A fitted model's guesses for known or invented materials (not first-principles results)

Q: What does ML-r2SCAN give for Fe2MnAl intermetallic (space group P4/mmm)?
A: The bulk resistivity at room temperature is 32.0 μΩ-cm.

Task: estimate the ML-PBEsol+SOC result for ordered Eu3Si0.5Sn0.5Se0.5S0.5 (space group C2).
Answer: bulk resistivity at room temperature 98 μΩ-cm

Q: What does ML-PBEsol+SOC give for the platinum telluride Pt3Te4 (space group R-3m)?
A: The bulk resistivity at room temperature is 16.6 μΩ-cm.

Q: What does ML-r2SCAN give for the silver iridium nitride AgIr7N16 (space group P1)?
A: The bulk resistivity at room temperature is 59 μΩ-cm.

Q: What does ML-r2SCAN give for the titanium silicide Ti3Si5 (space group Fdd2)?
A: The bulk resistivity at room temperature is 24.4 μΩ-cm.

Q: What does ML-PBEsol+SOC give for HfZr7S4 (space group C2/c)?
A: The bulk resistivity at room temperature is 113 μΩ-cm.

Task: estimate the ML-PBEsol result for Co15Rh intermetallic (space group Pm-3m).
Answer: bulk resistivity at room temperature 4.12 μΩ-cm

Q: What does ML-PBEsol+SOC give for Ga2HfN3 (space group P-3m1)?
A: The bulk resistivity at room temperature is 36.2 μΩ-cm.

Q: What does ML-r2SCAN give for Co2Pd9 intermetallic (space group P21/c)?
A: The bulk resistivity at room temperature is 8.7 μΩ-cm.

Task: estimate the ML-r2SCAN result for LuPdAl (space group P-62m).
Answer: bulk resistivity at room temperature 28.9 μΩ-cm

Task: estimate the ML-PBEsol result for La5Ni2Ag3 (space group Pc).
Answer: bulk resistivity at room temperature 166 μΩ-cm

Q: What does ML-r2SCAN give for AlNi6As4 (space group P-6m2)?
A: The bulk resistivity at room temperature is 48 μΩ-cm.

Task: estimate the ML-PBEsol result for Mn3Fe2Ni9Mo6 intermetallic (space group P2/m).
Answer: bulk resistivity at room temperature 52 μΩ-cm

Q: What does ML-PBEsol give for the silver vanadium selenide Ag2VSe4 (space group C2/m)?
A: The bulk resistivity at room temperature is 129 μΩ-cm.

Task: estimate the ML-r2SCAN result for the titanium nickel antimonide Ti8NiSb2 (space group C2/m).
Answer: bulk resistivity at room temperature 194 μΩ-cm

Task: estimate the ML-r2SCAN result for Ti3Nb2Mo4C2Se4 (space group Cm).
Answer: bulk resistivity at room temperature 62 μΩ-cm

Q: What does ML-r2SCAN give for Y2Ge3Au4N4 (space group Cmm2)?
A: The bulk resistivity at room temperature is 39.7 μΩ-cm.

Task: estimate the ML-r2SCAN result for Ag7Sn (space group P-6m2).
Answer: bulk resistivity at room temperature 7.4 μΩ-cm

Task: estimate the ML-PBEsol+SOC result for PtAg3 intermetallic (space group Pm-3m).
Answer: bulk resistivity at room temperature 2.89 μΩ-cm

Q: What does ML-PBEsol+SOC give for AlNiMg3 intermetallic (space group I4mm)?
A: The bulk resistivity at room temperature is 9.0 μΩ-cm.

Q: What does ML-r2SCAN give for TaNb4Rh4 intermetallic (space group I4/m)?
A: The bulk resistivity at room temperature is 44.6 μΩ-cm.

Q: What does ML-r2SCAN give for HfSbTe (space group P4/nmm)?
A: The bulk resistivity at room temperature is 32.3 μΩ-cm.

Task: estimate the ML-PBEsol result for the thallium potassium chloride TlKCl (space group R3m).
Answer: bulk resistivity at room temperature 48 μΩ-cm

Q: What does ML-r2SCAN give for Ni2Pd3Pt2 intermetallic (space group C2/m)?
A: The bulk resistivity at room temperature is 9.1 μΩ-cm.

Task: estimate the ML-r2SCAN result for ZrFe3N (space group Pm-3m).
Answer: bulk resistivity at room temperature 34.4 μΩ-cm

Task: estimate the ML-r2SCAN result for TlNb6Se8 (space group P-3).
Answer: bulk resistivity at room temperature 258 μΩ-cm

Q: What does ML-r2SCAN give for ScNi3 intermetallic (space group Pm-3m)?
A: The bulk resistivity at room temperature is 10.6 μΩ-cm.

Task: estimate the ML-r2SCAN result for Y4Ru3Pd intermetallic (space group P4/mmm).
Answer: bulk resistivity at room temperature 7.8 μΩ-cm

Task: estimate the ML-r2SCAN result for HfB (space group Pnma).
Answer: bulk resistivity at room temperature 18.3 μΩ-cm

Task: estimate the ML-r2SCAN result for Ba2In4P4PdRh2 (space group P4/mmm).
Answer: bulk resistivity at room temperature 38.6 μΩ-cm

Q: What does ML-r2SCAN give for Y4PdAs (space group I422)?
A: The bulk resistivity at room temperature is 132 μΩ-cm.

Q: What does ML-r2SCAN give for Sr4PuHfNp2N8 (space group P1)?
A: The bulk resistivity at room temperature is 114 μΩ-cm.